Estimated by a model fitted to DFT

We ran ML-predicted HSE06 on an In-for-Hf substitution complexed with a Mo-for-Hf substitution in orthorhombic HfO2 in Pca2_1, orthorhombic (remark: shallow levels aren't counted) and found that its (+2/+1) level relative to the valence band maximum is 0.34 eV.